| formula | space group | functional | valence spin splitting coefficient α [eV Å] |
|---|---|---|---|
| Ag4 Cl5 Rb1 | R-3m, No. 166 | ML-r2SCAN with spin–orbit coupling | 0.000 |
| La4 O9 Sc2 | P2_1/c, No. 14 | ML-r2SCAN with spin–orbit coupling | 0.000 |
| BaCa7AsBr13 | C2/m | ML-r2SCAN with spin–orbit coupling | 0.000 |
| F5 Sb1 Sr1 | Pbcm, No. 57 | ML-r2SCAN with spin–orbit coupling | 0.000 |
| Ba3Se2O9 | P63/mmc | ML-r2SCAN with spin–orbit coupling | 0.000 |
| Ba3 Ge1 Se5 | Pnma, No. 62 | ML-r2SCAN with spin–orbit coupling | 0.000 |
| Si30H22F10S2O4 | P-1 | ML-r2SCAN with spin–orbit coupling | 0.000 |
| Ca3 P4 Sr2 | P2_1/c, No. 14 | ML-r2SCAN with spin–orbit coupling | 0.000 |
| Pd1 Rb1 S4 V1 | I4/mcm, No. 140 | ML-r2SCAN with spin–orbit coupling | 0.000 |
| K2Ge2O3 | R-3m | ML-r2SCAN with spin–orbit coupling | 0.000 |
| Bi1 In1 O8 V2 | P-3m1, No. 164 | ML-r2SCAN with spin–orbit coupling | 0.000 |
| S6 Sr1 Ta2 | C2/c, No. 15 | ML-r2SCAN with spin–orbit coupling | 0.000 |
| Ag1 Sb1 Se4 | C2/c, No. 15 | ML-r2SCAN with spin–orbit coupling | 0.000 |
| Ge1 Te4 Tl2 Zr1 | Ama2, No. 40 | ML-r2SCAN with spin–orbit coupling | 0.506 |
| KrF2 (krypton difluoride) | I4/mmm, No. 139 | ML-r2SCAN with spin–orbit coupling | 0.000 |
| SbO(PO4) | P4/n | ML-r2SCAN with spin–orbit coupling | 0.000 |